Learned estimates of DFT results for known or invented materials (not calculations):

[ML-r2SCAN+rVV10] amorphous La52Ta31Hf17 oxide (remark: a learned potential made the glass): per-atom formation energy = -3.58 eV atom⁻¹
[ML-r2SCAN] amorphous Ta52N48 (remark: a learned potential made the glass): per-atom formation energy = -0.81 eV atom⁻¹
[ML-r2SCAN+rVV10] non-crystalline SbPSe (atomic ratio Sb:P:Se = 35:29:36) (remark: a learned potential made the glass): per-atom formation energy = -0.02 eV atom⁻¹
[ML-r2SCAN+rVV10] non-crystalline AsSbSe (atomic ratio As:Sb:Se = 34:22:44) (remark: a learned potential made the glass): per-atom formation energy = -0.05 eV atom⁻¹
[ML-r2SCAN+rVV10] amorphous Al85Mg15 oxide (remark: a learned potential made the glass): per-atom formation energy = -3.19 eV atom⁻¹
[ML-r2SCAN+rVV10] non-crystalline GeSbTeSe (atomic ratio Ge:Sb:Te:Se = 18:42:22:18) (remark: a learned potential made the glass): per-atom formation energy = 0.02 eV atom⁻¹
[ML-r2SCAN] non-crystalline CoBN (atomic ratio Co:B:N = 51:28:21) (remark: a learned potential made the glass): per-atom formation energy = 0.02 eV atom⁻¹
[ML-r2SCAN+rVV10] non-crystalline AlSe (atomic ratio Al:Se = 17:83) (remark: a learned potential made the glass): per-atom formation energy = -0.25 eV atom⁻¹
[ML-r2SCAN+rVV10] non-crystalline Sc–Hf–Al–O (14.9 at.% Sc, 13.8 at.% Hf, 8.6 at.% Al and 62.8 at.% O) (remark: a learned potential made the glass): per-atom formation energy = -3.65 eV atom⁻¹
[ML-r2SCAN+rVV10] non-crystalline Si–Li–P–Mg–O (25.4 at.% Si, 5.72 at.% Li, 3.94 at.% P, 0.72 at.% Mg and 64.22 at.% O) (remark: a learned potential made the glass): per-atom formation energy = -2.84 eV atom⁻¹
[ML-r2SCAN+rVV10] non-crystalline SnAlSe (atomic ratio Sn:Al:Se = 53:13:34) (remark: a learned potential made the glass): per-atom formation energy = -0.25 eV atom⁻¹
[ML-r2SCAN+rVV10] non-crystalline TiTeSe (atomic ratio Ti:Te:Se = 28:40:32) (remark: a learned potential made the glass): per-atom formation energy = -0.63 eV atom⁻¹
[ML-r2SCAN+rVV10] amorphous Hf52Si18W19Y11 oxide (remark: a learned potential made the glass): per-atom formation energy = -3.23 eV atom⁻¹
[ML-r2SCAN+rVV10] non-crystalline Zn–Al–Ge–In–O (23.9 at.% Zn, 7.4 at.% Al, 6.5 at.% Ge, 5.7 at.% In and 56.5 at.% O) (remark: a learned potential made the glass): per-atom formation energy = -1.93 eV atom⁻¹
[ML-r2SCAN+rVV10] non-crystalline Ta–Ge–La–O (16.5 at.% Ta, 11.8 at.% Ge, 2.8 at.% La and 68.9 at.% O) (remark: a learned potential made the glass): per-atom formation energy = -2.63 eV atom⁻¹
[ML-r2SCAN+rVV10] non-crystalline Al–Nb–O (21.5 at.% Al, 13.2 at.% Nb and 65.3 at.% O) (remark: a learned potential made the glass): per-atom formation energy = -3.05 eV atom⁻¹
[ML-r2SCAN+rVV10] amorphous Si49Hf34Zr17 oxide (remark: a learned potential made the glass): per-atom formation energy = -3.30 eV atom⁻¹
[ML-r2SCAN+rVV10] non-crystalline Sc–Hf–Te–O (22.2 at.% Sc, 7.8 at.% Hf, 7 at.% Te and 63 at.% O) (remark: a learned potential made the glass): per-atom formation energy = -3.20 eV atom⁻¹
[ML-r2SCAN+rVV10] amorphous Al42Hf31Zr27 oxynitride with 38% N (remark: a learned potential made the glass): per-atom formation energy = -2.71 eV atom⁻¹
[ML-r2SCAN+rVV10] non-crystalline Ta–Ba–O (27.4 at.% Ta, 2.1 at.% Ba and 70.5 at.% O) (remark: a learned potential made the glass): per-atom formation energy = -3.07 eV atom⁻¹
[ML-r2SCAN+rVV10] amorphous Ag19Se56S25 (remark: a learned potential made the glass): per-atom formation energy = 0.09 eV atom⁻¹
[ML-r2SCAN+rVV10] amorphous K25Sb12S36Se27 (remark: a learned potential made the glass): per-atom formation energy = -0.46 eV atom⁻¹
[ML-r2SCAN+rVV10] non-crystalline Zn–In–Hf–Ge–O (16.6 at.% Zn, 10.1 at.% In, 7.3 at.% Hf, 6.5 at.% Ge and 59.4 at.% O) (remark: a learned potential made the glass): per-atom formation energy = -2.11 eV atom⁻¹
[ML-r2SCAN+rVV10] amorphous Ga38Sb35Sn17Pd10 oxide (remark: a learned potential made the glass): per-atom formation energy = -1.72 eV atom⁻¹
[ML-r2SCAN] a-TiCaNb (atomic ratio Ti:Ca:Nb = 44:29:27) (remark: a learned potential made the glass): per-atom formation energy = 0.30 eV atom⁻¹
[ML-r2SCAN+rVV10] non-crystalline Ge–Ga–Mg–O (20.1 at.% Ge, 11.2 at.% Ga, 5.9 at.% Mg and 62.8 at.% O) (remark: a learned potential made the glass): per-atom formation energy = -1.96 eV atom⁻¹
[ML-r2SCAN] a-CoHfGe (atomic ratio Co:Hf:Ge = 81:10:9) (remark: a learned potential made the glass): per-atom formation energy = -0.02 eV atom⁻¹
[ML-r2SCAN+rVV10] non-crystalline Zr–Mg–Ca–O (23.1 at.% Zr, 9.6 at.% Mg, 5.8 at.% Ca and 61.5 at.% O) (remark: a learned potential made the glass): per-atom formation energy = -3.48 eV atom⁻¹
[ML-r2SCAN+rVV10] non-crystalline Mg–B–Si–Al–O (16.8 at.% Mg, 14.7 at.% B, 6.7 at.% Si, 3.8 at.% Al and 58 at.% O) (remark: a learned potential made the glass): per-atom formation energy = -2.86 eV atom⁻¹
[ML-r2SCAN+rVV10] non-crystalline Hf–Ba–O (25.4 at.% Hf, 11.9 at.% Ba and 62.7 at.% O) (remark: a learned potential made the glass): per-atom formation energy = -3.61 eV atom⁻¹
[ML-r2SCAN+rVV10] amorphous K84Hf16 oxide (remark: a learned potential made the glass): per-atom formation energy = -2.16 eV atom⁻¹
[ML-r2SCAN+rVV10] amorphous As26Sb7Se67 (remark: a learned potential made the glass): per-atom formation energy = -0.03 eV atom⁻¹